Estimated by a model fitted to DFT

At the estimated HSE06 level, the fluorine–tungsten complex (FN–WGa) in gallium nitride (GaN) shows a pairing energy (positive if bound) for E_F at the CBM of 1.1 eV.

At the ML-HSE06 level, the germanium–oxygen complex (GeSi–OSi) in zinc-blende silicon carbide shows a pairing energy (positive if bound) for (Ge_Si–O_Si)^+ from Ge_Si^0 + O_Si^+ of 0.13 eV.

According to estimated HSE06, the aluminum–nickel complex (Al_Ga–Ni_i) in gallium arsenide (GaAs) has a pairing energy (positive if bound) for neutral defects of 0.11 eV.

According to ML-HSE06, the boron–titanium complex (BHf–TiHf) in HZO (HfZrO4) (space group Pc) (ordered alloy structure) has a pairing energy (positive if bound) for neutral defects of 0.33 eV.

According to surrogate HSE06, the lanthanum–nitrogen complex (La_Ga–N_i) in monoclinic gallium oxide has a pairing energy (positive if bound) for (La_Ga–N_i)^2+ from La_Ga^0 + N_i^2+ of 0 eV.

According to estimated HSE06, fluorine on a lattice site next to a vanadium interstitial defect in silicon (Si) has a pairing energy (positive if bound) for E_F at the CBM of 2.36 eV.

At the ML-HSE06 level, the beryllium–sodium complex (BeAl–NaAl) in aluminum nitride (AlN) shows a pairing energy (positive if bound) for (Be_Al–Na_Al)^+ from Be_Al^0 + Na_Al^+ of 0.82 eV.

According to estimated HSE06, Mn on Al's site next to interstitial H in alpha-Al2O3 (space group R-3c) has a pairing energy (positive if bound) for neutral defects of 3.58 eV.

According to ML-predicted HSE06, the strontium–lithium complex (Sr_In–Li_i) in IGZO (InGaZnO4) (space group P2/m) (ordered alloy structure) has a pairing energy (positive if bound) for E_F at midgap of 0.45 eV.

According to ML-predicted HSE06, fluorine at the oxygen position next to a vanadium interstitial defect in baddeleyite (zirconia) has a pairing energy (positive if bound) for neutral defects of 0.67 eV.

According to ML-predicted HSE06, the gallium–tellurium complex (GaGe–TeGe) in germanium (Ge) has a pairing energy (positive if bound) for E_F at midgap of 0.83 eV.

At the ML-HSE06 level, the tantalum–sodium complex (Ta_Hf–Na_i) in monoclinic hafnium oxide shows a pairing energy (positive if bound) for (Ta_Hf–Na_i)^- from Ta_Hf^- + Na_i^0 of 0.45 eV.